Hf<sub>6</sub>ThSn<sub>2</sub>N<sub>5</sub> (P4/nmm)
functional: ML-DFT-r2SCAN
resistivity ρ at 300 K: 28.1 micro-ohm cm

K<sub>3</sub>Ca<sub>2</sub>F<sub>7</sub> (I4/mmm)
functional: ML-DFT-HSE06
predicted bandgap energy: 8.30 eV

Lu<sub>5</sub>FeSb<sub>2</sub> (Pnma)
functional: ML-r2SCAN+rVV10
predicted bandgap energy: 0.00 eV

SrFeCoSnO<sub>6</sub> (P-1)
functional: ML-r2SCAN+U
remark: without LO-TO splitting
highest phonon wavenumber at q = 0 (without LO–TO splitting): 708 1/cm

Zr<sub>5</sub>Mn<sub>4</sub>In (P4/mmm)
functional: ML-DFT-r2SCAN
free-carrier plasma frequency: 3.01 eV

RaSnS<sub>2</sub> (Pmc2<sub>1</sub>)
functional: ML-r2SCAN+rVV10
predicted bandgap energy: 1.05 eV

Mg<sub>2</sub>Al<sub>3</sub>VS<sub>8</sub>(01-12) surface (R-3m), from the bulk band edges
functional: ML-DFT-r2SCAN
E<sub>vac</sub> − E<sub>VBM</sub>: 5.86 eV

La2PtSi (P21/m)
functional: ML-DFT-r2SCAN
predicted bandgap energy: 0.00 eV

FePtF6 (R-3)
functional: ML-DFT-r2SCAN
formation energy: -1.94 eV/atom

film of PtZn on a-HfO<sub>2</sub>
functional: ML-DFT-r2SCAN
remark: a learned potential made the glass; this method failed a lab check
effective work function: 4.23 eV

RbCaF<sub>3</sub>(110) on an InPO<sub>4</sub>(001) substrate, coincidence cell 3
functional: ML-r2SCAN+rVV10 with HSE06 band edges
valence band lineup (RbCaF<sub>3</sub> measured from InPO<sub>4</sub>): -2.58 eV

K<sub>2</sub>AsTe<sub>2</sub> (Pnma)
functional: ML-r2SCAN and r2SCAN+rVV10
electronic dielectric constant: 6.04